At the ML-HSE06+SOC level, CdS0.125Te0.875/Cd0.75Mg0.25Te on CdTe(001) (remark: this method failed a lab check) shows a hole barrier from the first layer into the second of 0.1 eV.
According to ML-HSE06+SOC, the InGaAs (In fraction 0.3125)/GaAsP (P fraction 0.1875) heterojunction grown on GaSb(110) (remark: this method failed a lab check) has a hole barrier from the first layer into the second of -0.1 eV.
At the ML-HSE06+SOC level, the mercury selenide/Al0.75Ga0.25As0.75Sb0.25 heterojunction grown on GaAs(001) (remark: this method failed a lab check) shows a hole barrier from the first layer into the second of -0.1 eV.
At the ML-HSE06+SOC level, the AlPSb (Sb fraction 0.1875)/In0.1875Al0.8125As0.0625P0.9375 heterojunction grown on InP(110) (remark: this method failed a lab check) shows a hole barrier from the first layer into the second of 0.3 eV.
According to ML-HSE06+SOC, the InAsP (P fraction 0.3125)/Al0.5Ga0.5As0.375Sb0.625 heterojunction grown on In0.625Al0.375As(001) (remark: this method failed a lab check) has a hole barrier from the first layer into the second of -0.3 eV.
According to ML-HSE06+SOC, the InGaAs (In fraction 0.5625)/gallium arsenide heterojunction grown on GaAs(001) (remark: this method failed a lab check) has a hole barrier from the first layer into the second of 0.2 eV.
At the ML-HSE06+SOC level, the InGaAs (In fraction 0.5625)/AlGaAs (Al fraction 0.25) heterojunction grown on GaAs(001) (remark: this method failed a lab check) shows a hole barrier from the first layer into the second of 0.3 eV.
According to ML-HSE06+SOC, the CdMgSe (Cd fraction 0.8125)/MgS0.125Se0.625Te0.25 heterojunction grown on InAs(110) (remark: this method failed a lab check) has a hole barrier from the first layer into the second of 0.1 eV.
According to ML-HSE06+SOC, the HgMgTe (Hg fraction 0.125)/CdS0.1875Se0.3125Te0.5 heterojunction grown on CdTe(001) (remark: this method failed a lab check) has a hole barrier from the first layer into the second of -0.3 eV.
At the ML-HSE06+SOC level, the In0.875Ga0.125As0.8125P0.1875/AlGaSb (Al fraction 0.0625) heterojunction grown on InAs(001) (remark: this method failed a lab check) shows a hole barrier from the first layer into the second of -0.6 eV.
According to ML-HSE06+SOC, the indium phosphide/In0.5625Ga0.4375As0.5625P0.4375 heterojunction grown on GaAs(110) (remark: this method failed a lab check) has a hole barrier from the first layer into the second of -0.2 eV.
At the ML-HSE06+SOC level, the indium arsenide/GaAsP (P fraction 0.625) heterojunction grown on Al0.375Ga0.625P(001) (remark: this method failed a lab check) shows a hole barrier from the first layer into the second of 0.8 eV.
According to ML-HSE06+SOC, the In0.3125Al0.6875As0.0625P0.9375/GaAsP (P fraction 0.1875) heterojunction grown on GaAs(110) (remark: this method failed a lab check) has a hole barrier from the first layer into the second of -0.7 eV.
At the ML-HSE06+SOC level, Al0.625Ga0.375As/In0.8125Ga0.1875P on Ge(110) (remark: this method failed a lab check) shows a hole barrier from the first layer into the second of 0.0 eV.
At the ML-HSE06+SOC level, the ZnCdSe (Zn fraction 0.4375)/indium phosphide heterojunction grown on Zn0.375Cd0.625Se(001) (remark: this method failed a lab check) shows a hole barrier from the first layer into the second of -0.4 eV.
At the ML-HSE06+SOC level, the AlAsSb (Sb fraction 0.5625)/In0.5Al0.4375Ga0.0625As0.875Sb0.125 heterojunction grown on In0.25Al0.75As(001) (remark: this method failed a lab check) shows a hole barrier from the first layer into the second of 0.1 eV.
At the ML-HSE06+SOC level, the AlGaAs (Al fraction 0.875)/SiGe (Ge fraction 0.375) heterojunction grown on Si0.75Ge0.25(001) (remark: this method failed a lab check) shows a hole barrier from the first layer into the second of -0.4 eV.
At the ML-HSE06+SOC level, the AlAsSb (Sb fraction 0.9375)/AlGaSb (Al fraction 0.3125) heterojunction grown on In0.5625Al0.4375Sb(001) (remark: this method failed a lab check) shows a hole barrier from the first layer into the second of -0.3 eV.
According to ML-HSE06+SOC, the SiGe (Ge fraction 0.28125)/SiGe (Ge fraction 0.03125) heterojunction grown on Ge0.90625Sn0.09375(001) (remark: this method failed a lab check) has a hole barrier from the first layer into the second of 0.1 eV.
At the ML-HSE06+SOC level, the gallium arsenide/SiGe (Ge fraction 0.0625) heterojunction grown on ZnSe(001) (remark: this method failed a lab check) shows a hole barrier from the first layer into the second of 0.1 eV.
According to ML-HSE06+SOC, the InGaAs (In fraction 0.4375)/In0.25Al0.0625Ga0.6875As heterojunction grown on GaP(001) (remark: this method failed a lab check) has a hole barrier from the first layer into the second of 0.1 eV.
According to ML-HSE06+SOC, the aluminum antimonide/Hg0.4375Zn0.1875Mg0.375Se heterojunction grown on GaAs(001) (remark: this method failed a lab check) has a hole barrier from the first layer into the second of 1.4 eV.
At the ML-HSE06+SOC level, the HgMgS (Hg fraction 0.1875)/In0.125Al0.5Ga0.375As heterojunction grown on Hg0.125Mg0.875S(001) (remark: this method failed a lab check) shows a hole barrier from the first layer into the second of -1.7 eV.
According to ML-HSE06+SOC, the In0.9375Al0.0625As0.5P0.5/ZnMgSe (Zn fraction 0.1875) heterojunction grown on MgS0.5Se0.5(110) (remark: this method failed a lab check) has a hole barrier from the first layer into the second of 1.6 eV.